ML estimates (not first-principles results)

We ran an ML model of a dielectric-dependent hybrid + spin-orbit coupling on the BaZr0.5Ti0.5O3–CaSnO3 heterointerface, strained to Ba0.5Ca0.5HfO3 (001) (remark: this method failed a lab check) and found that its CBM of CaSnO3 relative to BaZr0.5Ti0.5O3 is -0.34 eV. When the PbSnO3–NaTa0.25Sb0.75O3 heterointerface, strained to Ba0.5Sr0.5TiO3 (001) is calculated with an ML model of a dielectric-dependent hybrid + spin-orbit coupling (remark: this method failed a lab check), the CBM of NaTa0.25Sb0.75O3 relative to PbSnO3 is -0.43 eV. We ran an ML model of a dielectric-dependent hybrid + spin-orbit coupling on SrSnO3/Ba0.5Sr0.5HfO3 on La0.5Bi0.5In0.5Y0.5O3(001) (remark: this method failed a lab check) and found that its CBM of Ba0.5Sr0.5HfO3 relative to SrSnO3 is 2.12 eV. When KTa0.25Sb0.75O3/BaTiO3 on LaAl0.25In0.75O3(001) is calculated with an ML model of a dielectric-dependent hybrid + spin-orbit coupling (remark: this method failed a lab check), the CBM of BaTiO3 relative to KTa0.25Sb0.75O3 is 1.10 eV. We ran an ML model of a dielectric-dependent hybrid + spin-orbit coupling on CaZrO3/AgTaO3 on PrScO3(001) (remark: this method failed a lab check) and found that its CBM of AgTaO3 relative to CaZrO3 is -1.87 eV. We ran an ML model of a dielectric-dependent hybrid + spin-orbit coupling on the CaZrO3–K0.5Ag0.5Ta0.5Sb0.5O3 heterointerface, strained to CaZr0.75Ti0.25O3 (001) (remark: this method failed a lab check) and found that its CBM of K0.5Ag0.5Ta0.5Sb0.5O3 relative to CaZrO3 is -1.24 eV. We ran an ML model of a dielectric-dependent hybrid + spin-orbit coupling on the β-(Al0.375Ga0.625)2O3–β-Al0.5In0.5GaO3 heterointerface, strained to β-Al1.25Ga0.75O3 (001) (remark: this method failed a lab check) and found that its CBM of β-Al0.5In0.5GaO3 relative to β-Al0.75Ga1.25O3 is -0.85 eV. We ran an ML model of a dielectric-dependent hybrid + spin-orbit coupling on the PbHf0.75Ti0.25O3–LaAl0.5Sc0.5O3 heterointerface, strained to Ba0.5Sr0.5Zr0.75Ti0.25O3 (001) (remark: this method failed a lab check) and found that its CBM of LaAl0.5Sc0.5O3 relative to PbHf0.75Ti0.25O3 is 2.09 eV. We ran an ML model of a dielectric-dependent hybrid + spin-orbit coupling on the CaZrO3–KTa0.25Nb0.75O3 heterointerface, strained to SrTiO3 (001) (remark: this method failed a lab check) and found that its CBM of KTa0.25Nb0.75O3 relative to CaZrO3 is -2.89 eV. We ran an ML model of a dielectric-dependent hybrid + spin-orbit coupling on β-Al0.75Ga1.25O3/β-Al0.5In0.25Ga1.25O3 on β-In0.25Ga1.75O3(010) (remark: this method failed a lab check) and found that its CBM of β-Al0.5In0.25Ga1.25O3 relative to β-Al0.75Ga1.25O3 is -0.48 eV. When β-Al0.75Ga1.25O3/β-Al1.5In0.5O3 on β-Ga2O3(−201) is calculated with an ML model of a dielectric-dependent hybrid + spin-orbit coupling (remark: this method failed a lab check), the CBM of β-Al1.5In0.5O3 relative to β-Al0.75Ga1.25O3 is 0.43 eV. When LaInO3/BaSnO3 on GdScO3(001) is calculated with an ML model of a dielectric-dependent hybrid + spin-orbit coupling (remark: this method failed a lab check), the CBM of BaSnO3 relative to LaInO3 is -2.21 eV. When CaSnO3/NaSbO3 on BaTiO3(001) is calculated with an ML model of a dielectric-dependent hybrid + spin-orbit coupling (remark: this method failed a lab check), the CBM of NaSbO3 relative to CaSnO3 is -1.91 eV. When the BiScO3–CaHfO3 heterointerface, strained to SrHfO3 (001) is calculated with an ML model of a dielectric-dependent hybrid + spin-orbit coupling (remark: this method failed a lab check), the CBM of CaHfO3 relative to BiScO3 is 2.09 eV. We ran an ML model of a dielectric-dependent hybrid + spin-orbit coupling on KTaO3/NaTaO3 on SrSnO3(001) (remark: this method failed a lab check) and found that its CBM of NaTaO3 relative to KTaO3 is 0.31 eV. When KNb0.5Sb0.5O3/Ba0.5Sr0.5HfO3 on GdScO3(001) is calculated with an ML model of a dielectric-dependent hybrid + spin-orbit coupling (remark: this method failed a lab check), the CBM of Ba0.5Sr0.5HfO3 relative to KNb0.5Sb0.5O3 is 1.51 eV. When the β-(In0.125Ga0.875)2O3–β-AlIn0.25Ga0.75O3 heterointerface, strained to β-In0.25Ga1.75O3 (010) is calculated with an ML model of a dielectric-dependent hybrid + spin-orbit coupling (remark: this method failed a lab check), the CBM of β-AlIn0.25Ga0.75O3 relative to β-In0.25Ga1.75O3 is 0.81 eV. We ran an ML model of a dielectric-dependent hybrid + spin-orbit coupling on the SrZr0.75Hf0.25O3–Ba0.5Ca0.5ZrO3 heterointerface, strained to KNbO3 (001) (remark: this method failed a lab check) and found that its CBM of Ba0.5Ca0.5ZrO3 relative to SrZr0.75Hf0.25O3 is -0.39 eV. We ran an ML model of a dielectric-dependent hybrid + spin-orbit coupling on SrZrO3/K0.5Ag0.5Nb0.5Sb0.5O3 on NdGaO3(001) (remark: this method failed a lab check) and found that its CBM of K0.5Ag0.5Nb0.5Sb0.5O3 relative to SrZrO3 is -1.33 eV. We ran an ML model of a dielectric-dependent hybrid + spin-orbit coupling on the PbZr0.25Ti0.75O3–Y0.5Bi0.5ScO3 heterointerface, strained to BaHf0.75Sn0.25O3 (001) (remark: this method failed a lab check) and found that its CBM of Y0.5Bi0.5ScO3 relative to PbZr0.25Ti0.75O3 is 1.47 eV. When the BiSc0.5Lu0.5O3–BaSnO3 heterointerface, strained to NdScO3 (001) is calculated with an ML model of a dielectric-dependent hybrid + spin-orbit coupling (remark: this method failed a lab check), the CBM of BaSnO3 relative to BiSc0.5Lu0.5O3 is -1.61 eV. We ran an ML model of a dielectric-dependent hybrid + spin-orbit coupling on the Ba0.5Pb0.5Hf0.75Ge0.25O3–KNbO3 heterointerface, strained to SrTiO3 (001) (remark: this method failed a lab check) and found that its CBM of KNbO3 relative to Ba0.5Pb0.5Hf0.75Ge0.25O3 is -1.88 eV. We ran an ML model of a dielectric-dependent hybrid + spin-orbit coupling on the BiScO3–Sr0.5Pb0.5Zr0.25Ti0.75O3 heterointerface, strained to KTa0.75Nb0.25O3 (001) (remark: this method failed a lab check) and found that its CBM of Sr0.5Pb0.5Zr0.25Ti0.75O3 relative to BiScO3 is -0.80 eV. When the β-Al1.25In0.25Ga0.5O3–β-(Al0.75Ga0.25)2O3 heterointerface, strained to β-AlIn0.25Ga0.75O3 (−201) is calculated with an ML model of a dielectric-dependent hybrid + spin-orbit coupling (remark: this method failed a lab check), the CBM of β-Al1.5Ga0.5O3 relative to β-Al1.25In0.25Ga0.5O3 is 0.43 eV.